Neural-network predictions for known or invented materials (not simulated directly).

At the ML-r2SCAN level, Ge4SiO4Te2Se4 [I-4] shows an α_V/3 at 300 K of 12 ppm/°C.
At the ML-r2SCAN level, La5Ge2Sb [I4/mcm] shows a formation enthalpy of -0.9 eV atom⁻¹.
At the ML-HSE06 with spin-orbit coupling where it matters, averaged at 300 K, over all directions level, TaNd3O7 [C2221] shows an average effective mass of holes with the HSE06 hybrid functional of 2.0 m₀.
According to ML-HSE06, Ga10HfCa3Si2O24 [P1] has an electronic dielectric constant of 3.1.
According to ML-r2SCAN+rVV10 with HSE06 band edges, single-layer lead iodide on a zinc (10-10) electrode (remark: this method failed a lab check) has a Φ_Bn of 0.0 eV.
At the ML-r2SCAN level, BaAgAl2 [Cmcm] shows an incompressibility of 45 GPa.
At the ML-PBEsol level, Co2TiGe [Fm-3m] shows a resistivity ρ at 300 K of 36 μΩ-cm.
According to ML-r2SCAN+U, BiCe3O4Cl4 [P63] has an incompressibility of 65 GPa.
At the ML-HSEsol level, Hg26CuS26At [F-43m] shows an estimated band-gap energy of 0.2 eV.
According to ML-r2SCAN with HSE06 band edges, Hf2Ga3 deposited on β-Ga2O3 (100) (remark: this method failed a lab check) has a Φ_Bn of 0.1 eV.
According to ML-r2SCAN, InCa2AsO6 [P21/c] has an estimated band-gap energy of 2.8 eV.
According to ML-r2SCAN, Mn2Mg3Te4S6 [P212121] has an ε_s of 15.
At the ML-r2SCAN level, Mg2BaB3As2N3 [P321] shows an estimated band-gap energy of 1.3 eV.
At the ML-r2SCAN level, Au3PtZr2 [P4mm] shows an incompressibility of 171 GPa.
At the ML-r2SCAN level, the CoRe/a-ZrO2 interface (remark: a learned potential made the glass) shows an unrelaxed W_ad of 2.6 J/m².
At the ML-r2SCAN+U level, Cr3Co2O12 [Pbcn] shows a formation enthalpy of -1.4 eV atom⁻¹.
At the ML-r2SCAN+U level, KNaNiF6 [Cm] shows an incompressibility of 34 GPa.
According to ML-r2SCAN, non-crystalline (SiO₂)₀.₉₄₄(Li₂O)₀.₀₁₅(TiO₂)₀.₀₄₁ (remark: a learned potential made the glass) has a total dielectric constant (electronic + ionic) of 4.1.
At the ML-r2SCAN+rVV10 level, the (11-20) surface of Na6Ir3C2N [P3m1] shows a work function φ of 2.8 eV.
According to ML-r2SCAN, quasi-harmonic to first order, Mn2AlGe2 [Cmce] has an α_V/3 at 300 K (r2SCAN) of 17 ppm/°C.
According to ML-r2SCAN, a (210) slab of rhodarsenide (Rh2As) has a surface energy γ of 1.4 J/m².
At the ML-r2SCAN+U level, Hf2PO6 [P-4m2] shows a conduction-band effective mass of 2.3 m₀.
At the ML-r2SCAN level, RbUO2(SeO4)(OH)·H2O [P21/c] shows a formation enthalpy of -1.8 eV atom⁻¹.
According to ML-r2SCAN+rVV10, As26Sb46Se14Ta14 glass (remark: a learned potential made the glass) has a dens. of 6.6 g/cm3.
According to ML-r2SCAN, the Ag2Mn(110) surface [I4/mcm] has a DFT-r2SCAN adsorption energy of atomic sulfur of -1.7 eV.
At the ML-r2SCAN level, the Cu3YSb3(101) surface [Pmn21] shows a work function φ of 4.5 eV.
According to ML-r2SCAN, NbYSr2O6 [Fm-3m] has a hole mass of 2.1 m₀.
At the ML-r2SCAN level, Sc5Li3O8 [R-3m] shows an estimated band-gap energy of 0.0 eV.
At the ML-r2SCAN+rVV10 level, the Sr3AsP(111) surface [C2/c] shows an ionization potential (IP) of 2.7 eV.
According to ML-DD-r2SCANH with spin-orbit coupling, RuZn3Se8 [R-3] has an estimated band-gap energy of 1.1 eV.
At the ML-r2SCAN level, ordered Ti0.875Zr0.125O2 [P1] shows an electronic dielectric constant of 6.4.
According to ML-HSE06, the ZnHg2Se3(13-3) surface [Cc] (from the bulk band edges) has an ionization potential (IP) of 5.9 eV.